README: all listed values are machine-learned estimates of what the stated method would give and should not be cited as calculations or measurements. Some random noise has been added.

The estimated r2SCAN result for the interfacial segregation energy (energy at the preferred interface site, taking the semiconductor interior as zero) of a single Ga atom replacing Si at the interface of Si(001) with an overlayer of HfN (remark: an idealized interface) is about -0.3 eV.
At the estimated r2SCAN level, the segregation energy (energy change on moving the dopant from inside the semiconductor to its most stable interface site) for interstitial Mo at the Si(111) face beneath a layer of VCoSi (remark: an idealized interface) is -2.7 eV.
The interfacial dopant segregation energy for the Ni interstitial in the interfacial region of Rh2P (relaxed from COD 1539071)/SiGe(110) (remark: an idealized interface), according to estimated r2SCAN, is -2.1 eV.
Estimated r2SCAN interfacial dopant segregation energy for interstitial Ni at the boundary between Si(001) and a film of Pb (remark: an idealized interface): -0.77 eV.
Going by estimated r2SCAN, the solute segregation energy (energy with the dopant at its preferred interface site less that with it in the semiconductor) for Zn at an interstitial site where PtGa2 meets Ge(111) (remark: an idealized interface) should be -2.01 eV.
What does estimated r2SCAN give for the segregation energy (final minus initial energy as the dopant leaves the semiconductor interior for the best interface site) of the IrSi (MnP type)/SiGe(110) heterointerface hosting Pt at an interstitial site (remark: an idealized interface)? -1.7 eV.
At the estimated r2SCAN level, the interfacial segregation energy (energy at the preferred interface site, taking the semiconductor interior as zero) for an interface between PdGe and Ge(001) containing Bi on the Ge sublattice (remark: an idealized interface) is -1.58 eV.
